At the ML-r2SCAN+rVV10 level, Ba2HgP2 (space group Cmc21, no. 36) shows a rate of change of the band gap with pressure of 37 meV/GPa.